Every entry in this file is a machine-learned estimate of what the listed functional would return, not a calculated or measured result. Some random noise has been added.

In this work, the binding energy for In substituting for Ge as a nearest neighbour of an extra N atom between lattice sites in germanium (remark: all defects neutral) at the ML-predicted HSE06 level is 1.4 eV.
The ML-predicted r2SCAN+rVV10 functional places the work of separation (relaxed, with the impurity staying on whichever surface gives the lower energy) for a film of Cu(111) on FeSi-type RhSi(001) with Al at an areal density of 8.0 nm^-2 at the interface (remark: this method has passed no lab check, and failed one on pairs that react) at 2.6 J/m2.
If ML-predicted HSE06 is used for an extra W atom between lattice sites directly beside Bi substituting for Sn in rutile SnO2, the resulting pair dissociation energy (energy needed to split the neutral pair into isolated neutral defects) is 1.1 eV.
The ML-predicted HSE06 prediction for the pairwise binding energy of zinc-blende ZnSe with one Sc atom in an interstitial position sitting right next to the Pd_Zn substitutional defect (remark: all defects neutral) is about 2.9 eV.
At the ML-predicted HSE06 level, the complex binding energy (sum of the two neutral formation energies minus that of the neutral pair) for one Hf atom in place of a host Ge atom paired with substitutional S on the Ge site at nearest-neighbour distance in SiGe, ordered as zinc blende (the real alloy is random) is 0.73 eV.
